Estimates only: a machine-learned model predicted what each named method would give, and no value below is a calculation or measurement. Some random noise has been added.

The value we adopt for the estimated r2SCAN interfacial work of separation of ζ-Fe2N-type W2C(111) covered first with 8.2 atoms/nm² of P and then with Ag(001) (remark: not checked against measurements) is about 1.05 J/m².
The complex binding energy (sum of the two neutral formation energies minus that of the neutral pair) that estimated HSE06 assigns to the F interstitial and Au at an interstitial site on neighbouring sites in wurtzite BeO is about 2.9 eV.
For the binding energy (cost of moving the two defects far apart, all species neutral) for one Se atom in place of a host N atom directly beside the Bi-on-N substitution in bulk hexagonal BN, the estimated HSE06 value is 0.9 eV.
Applied to the Mn_i defect and the Cr interstitial on neighbouring sites in Ge (Fd-3m), estimated HSE06 gives the complex binding energy (sum of the two neutral formation energies minus that of the neutral pair) as about 2.36 eV.
The estimated r2SCAN+rVV10 number for the relaxed interfacial work of separation of Cr(110) in contact with antifluorite-type Na2O(111) across an interface containing Cl at a coverage of 0.31 ML (remark: this method failed a lab check: a work of adhesion's change between two substrates) is 0.5 J/m2.
With estimated HSE06, the defect-pair binding energy for the nearest-neighbour pair of the Ni_i defect and a single Au atom replacing Ge in SiGe (remark: all defects neutral) is 1.6 eV.
Our estimated r2SCAN estimate of the interfacial segregation energy for the SrGe/Si(110) interface with B at a site normally held by Si (remark: an idealized interface) is about -0.60 eV.
